Surrogate-model predictions

## hexagonal Mg(101̄0) deposited on cubic ZrB₁₂(110)
ML-estimated r2SCAN+rVV10 results
ideal work of separation (W_sep): 2.55 J/m²